ML-r²SCAN+rVV10 with HSE06 band edges gives a film of Re(0001) on Ga2O3(11−20) (corundum type) an electron barrier height of 0.83 eV.
ML-DFT-r2SCAN predicts that a largely disordered Zn3Nb gate electrode on a-SiO2 (remark: a learned potential made the glass; this method failed a lab check) has an effective metal work function of 3.99 eV.